{"compound": "C2Li12F6N2O6P2U2", "space_group": "P-1, no. 2", "method": "ML-r²SCAN+rVV10", "stiffness coefficient c13 [GPa]": 43}
{"compound": "V3Ni", "space_group": "P-4m2, no. 115", "method": "ML-r2SCAN", "cohesive energy (E_coh) [eV/atom]": 4.84}
{"compound": "Mg12Zn3ReTe16", "space_group": "I-43m, no. 217", "method": "ML-r²SCAN+rVV10", "energy separation to the next conduction band of the same spin [eV]": 0.12}
{"compound": "CrFe3Mo2RhW2O18", "space_group": "P-1", "method": "ML-r²SCAN+U and HSE06", "phonon contribution to the static permittivity": 9.6}
{"compound": "Ba3Zn4In2O10", "space_group": "P4/mmm, no. 123", "method": "ML-r²SCAN shifted to the HSE06 gap", "ordinary refractive index at 589 nm": 2.10}
{"compound": "YPt3", "space_group": "Cmcm, no. 63", "method": "ML-r2SCAN", "ZPVE [meV/atom]": 22.1}
{"compound": "HfPtGa5", "space_group": "P4/mmm, no. 123", "method": "ML-r2SCAN", "absorption cross section per particle volume (C_abs/V) for a small sphere immersed in water, 400 to 700 nm [μm²/μm³]": 13.3}
{"compound": "MgCdV(PO4)2F2", "space_group": "P-1, no. 2", "method": "ML-r²SCAN+U", "upper limit of the phonon spectrum [cm^-1]": 1213}
{"compound": "Ni6PdAl5", "space_group": "Cmmm, no. 65", "method": "ML-r2SCAN", "ZPVE [meV/atom]": 42.6}
{"compound": "NaCa2Y4CuF20", "space_group": "P3, no. 143", "method": "ML-r2SCAN", "mass-specific isochoric heat capacity at 298 K [J/g·K]": 0.657}
{"compound": "Sr2ScGa2NiPt4", "space_group": "Cm, no. 8", "method": "ML-r2SCAN", "stiffness coefficient c33 [GPa]": 136}
{"compound": "AgMnP2Se6", "space_group": "C2", "method": "ML-r²SCAN+rVV10", "transport spin polarisation [%]": 99}